Approximate values: calculated results with some random noise added.

If you need the hole barrier from the first layer into the second for the GaAs₀.₅P₀.₅/GaAs heterojunction (substrate: GaAs(001)), approximate HSE06 + spin-orbit coupling gives about 0.0 eV.
If you need the hole barrier from the first layer into the second for the Si/Si₀.₆₂₅Ge₀.₃₇₅ heterojunction (substrate: Si(001)), approximate HSE06 + spin-orbit coupling gives -0.5 eV.
With exchange and correlation described by approximate HSE06 + spin-orbit coupling, the hole barrier from the first layer into the second for the In₀.₀₆₂₅Al₀.₇₅Ga₀.₁₈₇₅As/AlAs heterojunction (substrate: Al₀.₆₈₇₅Ga₀.₃₁₂₅As(001)) is 0.09 eV.
[approximate HSE06 + spin-orbit coupling] The hole barrier from the first layer into the second for GaAs/Al0.0625Ga0.9375P0.625Sb0.375 on GaAs(001) is 0.0 eV.
The table lists the approximate HSE06 + spin-orbit coupling hole barrier from the first layer into the second for the In₀.₇₅Al₀.₂₅As/InAs₀.₆₂₅P₀.₃₇₅ heterojunction (substrate: In₀.₈₁₂₅Ga₀.₁₈₇₅As(001)) as about 0.01 eV.
In the approximate dielectric-dependent hybrid + spin-orbit coupling description of the LaScO₃/Ba₀.₅Sr₀.₅TiO₃ heterojunction (substrate: LaGa₀.₅Sc₀.₅O₃(001)), the hole barrier from the first layer into the second is about -0.2 eV.
With the approximate HSE06 + spin-orbit coupling functional, the hole barrier from the first layer into the second for the In₀.₃₇₅Al₀.₆₂₅As/In₀.₀₆₂₅Ga₀.₉₃₇₅As heterojunction (substrate: In₀.₅₆₂₅Ga₀.₄₃₇₅P(110)) works out to -0.26 eV.
Approximate HSE06 + spin-orbit coupling hole barrier from the first layer into the second for ZnS0.5Te0.5/AlAs0.0625P0.75Sb0.1875 on Ge(110): -0.18 eV.
The table lists the approximate HSE06 + spin-orbit coupling hole barrier from the first layer into the second for the In₀.₄₃₇₅Al₀.₅₆₂₅P/AlAs heterojunction (substrate: GaAs(001)) as about -0.23 eV.
If you need the hole barrier from the first layer into the second for the Hg₀.₁₈₇₅Cd₀.₈₁₂₅Se/InAs₀.₇₅Sb₀.₂₅ heterojunction (substrate: GaSb(110)), approximate HSE06 + spin-orbit coupling gives -0.97 eV.
For the hole barrier from the first layer into the second for the In₀.₁₈₇₅Ga₀.₈₁₂₅Sb/InAs heterojunction (substrate: GaSb(110)), the approximate HSE06 + spin-orbit coupling value is about 0.71 eV.
The value we adopt for the approximate HSE06 + spin-orbit coupling hole barrier from the first layer into the second of the In₀.₃₇₅Ga₀.₆₂₅As/In₀.₃₇₅Al₀.₆₂₅As heterojunction (substrate: InP(001)) is about 0.27 eV.
The table lists the approximate HSE06 + spin-orbit coupling hole barrier from the first layer into the second for the ZnSe₀.₆₈₇₅Te₀.₃₁₂₅/Zn₀.₆₂₅Cd₀.₃₇₅S heterojunction (substrate: GaAs(001)) as 1.14 eV.
Approximate dielectric-dependent hybrid + spin-orbit coupling hole barrier from the first layer into the second for the SrHf₀.₂₅Ti₀.₇₅O₃/La₀.₅Bi₀.₅ScO₃ heterojunction (substrate: BaTiO₃(001)): about -0.82 eV.
